Neural-network predictions for real and hypothetical materials (not simulated directly).

We ran ML-r²SCAN with HSE06 band edges on P on K's site in K2Zn5P4 (space group Cmcm) (in the growth that favours it most) (remark: further charges may be stable) and found that its formation energy E_f of the defect with charge +1 for a Fermi level at the top of the valence band is 1.8 eV.
When Eu on Ca's site in SrCa3Ge2 (space group Pmc21) (in the growth that favours it most) is calculated with ML-r²SCAN with HSE06 band edges (remark: further charges may be stable), the formation energy E_f of the defect with charge +1 for a Fermi level at the top of the valence band is 0.0 eV.
When interstitial hydrogen (H(i)) in Na4Ca2SnP4 (space group Cc, no. 9) (at the chemical potential limit most favorable to the defect) is calculated with ML-r²SCAN+rVV10 with HSE06 band edges (remark: further charges may be stable), the formation energy E_f of the defect with charge +1 for a Fermi level at the top of the valence band is 0.2 eV.
We ran ML-r²SCAN with HSE06 band edges on interstitial O in La6WO12 (space group R-3) (in the growth that favours it most) (remark: further charges may be stable) and found that its formation energy E_f of the defect with charge +1 for a Fermi level at the top of the valence band is 1.0 eV.
We ran ML-r²SCAN with HSE06 band edges on a phosphorus vacancy defect (VP) in Ca3(BO3)P (space group P6_3/mmc, no. 194) (at the chemical potential limit most favorable to the defect) (remark: further charges may be stable) and found that its formation energy E_f of the defect with charge +1 for a Fermi level at the top of the valence band is -0.1 eV.
When F on Se's site in Ba3CeMgCdSe9 (space group P1) (in the growth that favours it most) is calculated with ML-r²SCAN+rVV10 with HSE06 band edges (remark: further charges may be stable), the formation energy E_f of the defect with charge +1 for a Fermi level at the top of the valence band is 0.6 eV.
We ran ML-r²SCAN with HSE06 band edges on Rh on Be's site in BeRh2Se4 (space group Fd-3m) (in the growth that favours it most) (remark: further charges may be stable) and found that its formation energy E_f of the defect with charge +1 for a Fermi level at the top of the valence band is 0.1 eV.
We ran ML-r²SCAN+rVV10 with HSE06 band edges on lanthanum at the tin position (LaSn) in SnSe2 (space group P-3m1, no. 164) (at the chemical potential limit most favorable to the defect) (remark: further charges may be stable) and found that its formation energy E_f of the defect with charge +1 for a Fermi level at the top of the valence band is 1.9 eV.
We ran ML-r²SCAN with HSE06 band edges on nitrogen at the oxygen position (NO) in CaHoGaO4 (space group Pnma, no. 62) (at the chemical potential limit most favorable to the defect) (remark: further charges may be stable) and found that its formation energy E_f of the defect with charge +1 for a Fermi level at the top of the valence band is 1.5 eV.
We ran ML-r²SCAN with HSE06 band edges on P on Si's site in Na5Nd4Si4O16F (space group I-4) (in the growth that favours it most) (remark: further charges may be stable) and found that its formation energy E_f of the defect with charge +1 for a Fermi level at the top of the valence band is -3.8 eV.
We ran ML-r²SCAN+rVV10 with HSE06 band edges on fluorine at the tellurium position (FTe) in BiAlTe3 (space group R3m, no. 160) (at the chemical potential limit most favorable to the defect) (remark: further charges may be stable) and found that its formation energy E_f of the defect with charge +1 for a Fermi level at the top of the valence band is 0.8 eV.
When a native hafnium interstitial (Hf(i)) in Ba2HfS4 (space group P2_1/m, no. 11) (at the chemical potential limit most favorable to the defect) is calculated with ML-r²SCAN+rVV10 with HSE06 band edges (remark: further charges may be stable), the formation energy E_f of the defect with charge +1 for a Fermi level at the top of the valence band is 1.7 eV.